Learned estimates of DFT results for materials that may not exist.

Within ML-r2SCAN+rVV10, the Ni3BiN (10-10) surface (No. 143) is found to have a surface energy of 1.04 J/m2. Within ML-r2SCAN+rVV10, a stack of two CrAsSe3 monolayers (remark: this method failed a lab check) is found to have a work of separation of 0.307 J/m². Within ML-r2SCAN+rVV10 with HSE06 band edges, the hexagonal boron nitride (0001)/ScAlN2(010) [wurtzite (10-10)] heterojunction, coincidence cell 2 is found to have a valence offset (film less substrate) of -1.82 eV. Cs3Pb4CoF12 (No. 121) was studied in ML-DFT-HSE06, where its predicted band gap equals 3.79 eV. Within ML-r2SCAN with HSE06 band edges, a Ga vacancy in Na3Ca3GaP4 (No. 2) (optimal growth conditions for forming the defect) (remark: further charges may be stable) is found to have a formation energy with Fermi level in mid gap of 1.72 eV. the KSbS2 (210) surface (No. 199) was studied in ML-r2SCAN+rVV10, where its surface energy equals 0.32 J/m2. The (111) surface of Co20Mo3B6 (Fm-3m) was studied in ML-DFT-r2SCAN, where its surface energy equals 2.62 J/m2. La2CoSe (No. 63) was studied in ML-DFT-PBEsol, where its phonon-limited resistivity at 300 K equals 87 μΩ cm. the junction between indium arsenide and Hg0.1875Zn0.5625Cd0.25S0.4375Se0.4375Te0.125 on a (110) GaSb substrate was studied in ML-HSE06+SOC (remark: this method failed a lab check), where its electron barrier from the first layer into the second equals 0.17 eV. Within ML-DFT-r2SCAN, Mn6LiGe (No. 38) is found to have a shear modulus of 47.1 GPa. Within ML-DFT-r2SCAN, the gallium orthophosphate (10-10) surface (No. 152) is found to have an ionization energy of 8.66 eV. Within ML-DFT-r2SCAN, crystalline Ru3AlN4 on amorphous Al2O3 (remark: a learned potential made the glass; this method failed a lab check) is found to have an effective work function of 4.05 eV.